CrB-type TaB(111)/trigonal GeO2(10-10) was studied in ML-r2SCAN+rVV10 with HSE06 band edges (remark: this method failed a lab check), where its φ_Bn equals 1.10 eV. Within ML-DFT (r2SCAN), Zr and Fe on each other's sites in Zr6FeP2 (P-62m) (charge: 0) is found to have an energy cost of swapping two nearby atoms of 2.28 eV. A substitutional Sb impurity at the Te site in Cs2 Te3 (Cmc21) (in the growth that favours it most) was studied in ML-r2SCAN+rVV10 with HSE06 band edges (remark: further charges may be stable), where its defect formation energy E^f for a mid-gap Fermi level equals 0.54 eV. A neutral vacant Te site in Cr1 Cs1 Te2 (R3m) (Te-rich) was studied in ML-r2SCAN+rVV10, where its defect formation enthalpy ΔH_f equals 2.59 eV. monolayer SnSe2 on Mo(110) was studied in ML-r2SCAN+rVV10, where its unrelaxed work of adhesion equals 6.36 J m-2. NaNi3Ag2BiSb (P-4m2) was studied in ML-DFT (r2SCAN), where its bulk modulus K equals 88 GPa. melt-quenched amorphous Al0.76Bi0.24O1.5 was studied in ML-r2SCAN+rVV10 (remark: a learned potential made the glass), where its tensile modulus equals 111 GPa. The (010) facet of F4 Zr1 (P2/c) (from the bulk band edges) was studied in ML-hybrid DFT (HSE06), where its ionization potential equals 11.89 eV. cubic GaAs(110) covered by orthorhombic Cu2SnTe3(010) was studied in ML-r2SCAN+rVV10 (remark: this method failed a lab check), where its W_sep equals 0.68 J m-2. Within ML-r2SCAN+U, rhombohedral GaF3 (remark: without LO-TO splitting) is found to have a highest optical phonon frequency at Γ of 638 cm-1. TlTa3O8 (P63/mmc) was studied in ML-hybrid DFT (HSE06), where its estimated electronic band gap equals 4.00 eV. Within ML-r2SCAN+U, Co2 Hf3 Mo3 Ni6 O24 (P-6m2) is found to have a shear modulus of 73 GPa. BaMgSn2Se6 (P1) was studied in ML-r2SCAN+rVV10, where its bulk modulus K equals 27.5 GPa. Within ML-r2SCAN+rVV10 with HSE06 band edges, hexagonal VB2(10-11)/cubic CaSnO3(100), lattice match 3 (remark: this method failed a lab check) is found to have a φ_Bn of 0.35 eV. Within ML-DFT (r2SCAN), B2 Cs1 O6 V1 (Cmc21) (at 300 K) is found to have a phonon thermal conductivity of the isotopically pure crystal of 1.40 W m⁻¹ K⁻¹. Sr(111) on a KBr(110) substrate was studied in ML-r2SCAN+rVV10 (remark: this method failed a lab check), where its W_sep equals 0.31 J m-2. A vacant H site in coronene (C24H12) (in the growth that favours it most) was studied in ML-r2SCAN with HSE06 band edges (remark: further charges may be stable), where its defect formation energy E^f for a mid-gap Fermi level equals 1.98 eV. Cu6 Se8 Sn1 W1 (P-4m2) was studied in ML-hybrid DFT (HSE06), where its formation energy per atom equals -0.40 eV/atom. Au1 Ca1 Zn1 (F-43m) was studied in ML-hybrid DFT (HSE06), where its estimated electronic band gap equals 0.00 eV. Within ML-r2SCAN+rVV10 with HSE06 band edges, CuPd(110) on an YOF(0001) substrate is found to have a φ_Bn of 3.54 eV. the orthorhombic Ba2ZnBi2(010)/cubic In2O3(100) heterointerface was studied in ML-r2SCAN+rVV10 with HSE06 band edges, where its valence-band offset (Ba2ZnBi2 minus In2O3) equals 3.50 eV. Within ML-DFT (r2SCAN), a neutral vacant Cu site in Cu4 La1 Y5 (P4/mmm) (Cu-rich) is found to have a defect formation enthalpy ΔH_f of 0.83 eV. Within ML-r2SCAN+rVV10, the (111) facet of H4 Ir1 O4 Th3 (P4/mmm) is found to have a work function of 2.83 eV. Within ML-hybrid DFT (HSE06), C1 Ca2 O4 (P212121) is found to have an ε_inf of 2.77.